Compound  Space group  Case  Functional  Remark  Result
Zr6AlC4  Cmcm  -  ML-r2SCAN, quasi-harmonic to first order  -  α_V/3 at 300 K (r2SCAN) 6.0 ppm/°C
Pa2GeO6 (001)  P-1  -  ML-r2SCAN+rVV10  -  E_vac − E_VBM 6.18 eV
melt-quenched amorphous As20Ge18S62  -  -  ML-r2SCAN+D3  a learned potential made the glass  formation energy -0.18 eV atom⁻¹
La3NaGeS7  P63  Na_i diffusion, ion charge: 1, path: the easiest  ML-HSE06 on a learned potential's paths  -  migration barrier E_m 0.34 eV
tetragonal CuAu(110)/tetragonal Ga2AsP(100) [zincblende (110)] Schottky contact  -  -  ML-r2SCAN+rVV10 with HSE06 band edges  this method failed a lab check  Schottky barrier to the conduction band 1.10 eV
PbTiO3/KTa0.5Nb0.5O3 on YInO3(001)  -  -  an ML model of a dielectric-dependent hybrid+SOC  this method failed a lab check  conduction band step from the first layer to the second layer -0.15 eV
Ti2ON2  P1  tantalum replacing titanium (Ta_Ti)  an ML model of the study of a defect (r2SCAN, against HSE06's band edges)  further charges may be stable  defect formation energy E_f (E_F at midgap, most favorable chemical potentials) -0.56 eV
film of full-Heusler Co2FeGa(110) on tetragonal Hf5Te4(110)  -  -  ML-r2SCAN+rVV10  this method failed a lab check  interface separation energy 1.92 J m⁻²
monolayer Sb2Te3 on NiSi2(110)  -  -  ML-r2SCAN+rVV10 with HSE06 band edges  this method failed a lab check  Schottky barrier to the conduction band -0.12 eV
RbBa4Al2B8O18Br3 (101)  P42nm  -  ML-r2SCAN meta-GGA  -  surface formation energy 0.79 J m⁻²
Sc2VNiSn6W  P4mm  -  ML-r2SCAN meta-GGA  -  predicted E_gap 0.00 eV
SrMn(TeO4)2  P-1  -  ML-r2SCAN+U  -  average electron effective mass 0.58 m₀
bilayer As4S3Se3  -  -  ML-r2SCAN+rVV10  this method failed a lab check  separation work 0.306 J m⁻²
tungsten dioxide (WO2)  P63/mmc  missing oxygen atom (v_O)  ML-HSE06 hybrid DFT  further charges may be stable  ε(-1/0) − E_v 1.65 eV
silver hexafluorosilicate (Ag2SiF6)  Fdd2  (010) slab, from the bulk band edges  ML-r2SCAN meta-GGA  -  E_vac − E_VBM 7.29 eV
beryllium oxide (BeO)  Pm-3n  (210) slab  ML-RPBE  -  E_ad of H using RPBE 1.46 eV
GeV2S4  P21/m  -  ML-r2SCAN meta-GGA  -  average electron effective mass 1.90 m₀
β-SiB3(010)/cubic SrZrO3(110)  -  -  ML-r2SCAN+rVV10 with HSE06 band edges  -  valence band step from the substrate to the film 2.54 eV
Zr3In on SiGe(001)  -  -  ML-r2SCAN with HSE06 band edges  this method failed a lab check  Schottky barrier to the conduction band 0.42 eV
Li2Ni23O24  Ccce  -  ML-HSE06 hybrid DFT  -  predicted E_gap 4.31 eV
Sr2AuF6  Cmce  at 300 K  ML-r2SCAN meta-GGA  -  lattice thermal conductivity without isotope scattering 3.17 W/mK
tetragonal Hf3Te2(001)/tetragonal CdZnTe2(001) [zincblende (100)] Schottky contact  -  -  ML-r2SCAN+rVV10 with HSE06 band edges  this method failed a lab check  Schottky barrier to the conduction band 0.99 eV
RbScS2  R-3m  at 300 K  ML-r2SCAN+rVV10  -  lattice thermal conductivity without isotope scattering 5.0 W/mK
F-43m ZnTe(110) on Fd-3m Ge(110)  -  -  ML-r2SCAN+rVV10 with HSE06 band edges  -  valence band step from the substrate to the film -0.96 eV